Learned estimates of DFT results for possibly hypothetical materials.

When KAgBi2O4 in C2/m is calculated with ML-HSE, the predicted electronic band gap is 2.7 eV.
We ran ML-r²SCAN on Ba3Sr3Y4F24 in P4/mbm and found that its enthalpy of formation is -3.9 eV/atom.
We ran ML-r²SCAN+rVV10 on ZnCuInS3 in Cmcm and found that its modulus of rigidity (G) is 29 GPa.
We ran ML-r²SCAN+rVV10 on amorphous Sb14As7Te74Se5 (remark: a learned potential made the glass) and found that its elastic modulus (E) is 20 GPa.